However they are worded, all statements below give machine-learned estimates of the named method's results, not calculations or measurements. Some random noise has been added.

Note that the ML-r2SCAN interface segregation energy for Mg substituting for Si in the interfacial region of a-ErLaO3/Si(001) (remark: an idealized interface; a learned potential made the glass) is about -0.9 eV.
We consider an interface between Hf2Si and Ge(001) containing interstitial O (remark: an idealized interface), for which the ML-r2SCAN solute segregation energy (energy with the dopant at its preferred interface site less that with it in the semiconductor) is -2.03 eV.
Modelling the Ga-on-Si substitution located at the SiGe(110)/Yb (fcc) boundary (remark: an idealized interface) with ML-r2SCAN, one finds that the dopant segregation energy is -0.5 eV.
If you need the interface segregation energy (referenced to the dopant inside the semiconductor, negative if the best interface site attracts it) for a single vanadium interstitial at the interface between Er (hcp) and Si(001) (remark: an idealized interface), ML-r2SCAN gives about -1.9 eV.
For interstitial Li at the buried interface of Hf5Ge3-covered Ge(111) (remark: an idealized interface), the segregation energy (negative when the best interface site is more stable than a site inside the semiconductor) at the ML-r2SCAN level of theory is -0.2 eV.
The entry for interstitial Ti placed at the PdAs2-on-Si(001) interface (remark: an idealized interface) records the ML-r2SCAN bulk-to-interface segregation energy as -2.33 eV.
With ML-r2SCAN, the interface segregation energy (referenced to the dopant inside the semiconductor, negative if the best interface site attracts it) for As on the Si sublattice at the interface that Si(001) forms with MgIn (remark: an idealized interface) is -0.9 eV.
Estimated best-site segregation energy for interstitial Na where Er3Si5 meets Ge(001) (remark: an idealized interface) (ML-r2SCAN): -0.8 eV.
In this work, the segregation energy per atom (most stable interface position minus a position inside the semiconductor) for the TiN/Si(111) heterointerface hosting the Sn-on-Si substitution (remark: an idealized interface) at the ML-r2SCAN level is about -0.56 eV.
For ScAs on Si(001) with a single Zr interstitial at the interface (remark: an idealized interface), the interface segregation energy (referenced to the dopant inside the semiconductor, negative if the best interface site attracts it) at the ML-r2SCAN level of theory is -1.64 eV.
Using ML-r2SCAN, we find that the solute segregation energy (energy with the dopant at its preferred interface site less that with it in the semiconductor) for a single Zn interstitial at the ScRu/Si(001) interface (remark: an idealized interface) is -2.33 eV.
Note that the ML-r2SCAN best-site segregation energy for a single Na interstitial at the boundary between Si3Ge(001) and a film of a-Sc2O3 (remark: an idealized interface; a learned potential made the glass) is about -3.1 eV.
